# Predictions of a model fitted to DFT

According to ML-r²SCAN, Ag2CuO8Se2 (space group P-1) has a hole mass of 5.8 m_e. At the ML-r²SCAN+rVV10 level, Cl4LaNa (space group C2/c) shows a hole mass of 2.82 m_e. According to ML-r²SCAN, La12O24ReSb (space group R-3) has a hole mass of 8.7 m_e. At the ML-r²SCAN+rVV10 level, Cd2Te4Zr (space group P2_1/m) shows a hole mass of 0.62 m_e. According to ML-r²SCAN+rVV10, HgTeH14C12BrCl2 (space group P-1) has a hole mass of 3.2 m_e. At the ML-r²SCAN+rVV10 level, H4PbC4O6 (space group P2_1) shows a hole mass of 2.63 m_e. At the ML-r²SCAN+U level, Zn8Ni9Pd2O20 (space group P1) shows a hole mass of 3.8 m_e. According to ML-r²SCAN+rVV10, Ag3HfLiTe4 (space group P4mm) has a hole mass of 0.57 m_e. At the ML-r²SCAN+U level, Li4MnS3(PO4)4 (space group Pm) shows a hole mass of 15.2 m_e. According to ML-r²SCAN+rVV10, FeH12N6O2PtS4Se10 (space group P-1) has a hole mass of 4.6 m_e. According to ML-r²SCAN+rVV10, As2DyK3Se8 (space group Aea2) has a hole mass of 1.08 m_e. According to ML-r²SCAN+rVV10, CsLiGeSeS2 (space group C2/m) has a hole mass of 1.76 m_e.